Neural-network predictions (not calculations):

amorphous Hf28.4Ba3.5Al3.2O65 | ML-r2SCAN (remark: a learned potential made the glass) | static dielectric constant: 17.1
amorphous La17.5Al12.5Si5.4Sc3.5O61.1 | ML-r2SCAN (remark: a learned potential made the glass) | formation energy: -3.44 eV/atom
Zr5MnCu7W24 in P-3m1, No. 164 | ML-r2SCAN | estimated band gap: 0.00 eV
LiRhS4 in P21/c, No. 14 | ML-r2SCAN | energy of formation: -0.67 eV per atom
amorphous In34.5Ga3.2Mg2.8O59.4 | ML-r2SCAN (remark: a learned potential made the glass) | static dielectric constant: 15.4
BaRhF5 in C2/c | ML-r2SCAN | mean electron mass: 2.12 electron masses
Rh3Si on amorphous Al2O3 | ML-r2SCAN (remark: a learned potential made the glass; this method failed a lab check) | effective work function: 4.70 eV
TiSb–GaSb (110) interface | ML-r2SCAN with HSE06 band edges (remark: this method failed a lab check) | electron barrier: 0.32 eV
Pb–CdTe (110) interface | ML-r2SCAN with HSE06 band edges (remark: this method failed a lab check) | electron barrier: 0.27 eV
Sb in R-3m, No. 166, Mn at infinite dilution | ML-r2SCAN+rVV10 | heat of solution from its element: 0.63 eV
Sr2Zr3O8 in C2/m, Nb on Zr's site | ML-DD-RSH-CAM (remark: further charges may be stable) | transition level above valence band (0/-1): 5.87 eV
Er2GeSi in Amm2, No. 38 | ML-r2SCAN | bulk modulus: 94 GPa
Al0.875Ga0.125As0.9375P0.0625/Al0.5625Ga0.4375As0.6875Sb0.3125 on GaAs(110) | ML-HSE06 + spin-orbit coupling (remark: this method failed a lab check) | electron barrier from the first layer into the second: 0.03 eV
ReNbIr2 in Fm-3m, No. 225 | ML-r2SCAN | energy of formation: -0.30 eV per atom
Cs3NaCr2O8 in P-3m1, No. 164 | ML-r2SCAN | mean electron mass: 7.6 electron masses
interface between Ta (110) and scheelite-structured BaWO4 (001) | ML-r2SCAN+rVV10 (remark: this method failed a lab check) | work of separation: 1.56 J/m²
MgB2 on InGaAs2(110) | ML-r2SCAN | interface energy: 0.87 J/m²
crystalline TaZrC2 on amorphous ZrO2, interfacial oxygen 4.5 nm⁻² | ML-r2SCAN (remark: a learned potential made the glass; this method failed a lab check) | effective work function: 3.54 eV
Tl5S2Br in I4/mcm, No. 140 | ML-r2SCAN+rVV10 | hole mass: 0.35 m_e
HfZr3Ti4Pb8O24 in C2/c | ML-r2SCAN | hole mass: 0.88 m_e
Lu on GaN(0001) | ML-r2SCAN | interface energy: -4.30 J/m²
La3Si2O8Cl in C2/c, No. 15 | ML-HSE06 | electronic permittivity: 3.41
two-layer WCl3 slab | ML-r2SCAN+rVV10 (remark: this method failed a lab check) | work of separation: 0.224 J/m²
Bi2Ti2O7 in C2/m, No. 12, titanium self-interstitial | ML-DD-RSH-CAM (remark: further charges may be stable) | transition level above valence band (0/-1): 4.07 eV